A fitted model's guesses (not simulated directly).

[ML-HSE06+SOC] AlxGa1−xSb (x = 0.9375)/In0.6875Al0.3125As0.8125Sb0.1875 heterojunction on a (001) InAs0.875P0.125 substrate (remark: this method failed a lab check): CBO (second layer − the first layer) = -0.92 eV
[ML-r2SCAN] K3Na9Zn2Ag6P8 (P3m1) (remark: without LO-TO splitting): maximum zone-center phonon frequency (no LO-TO splitting) = 345 cm^-1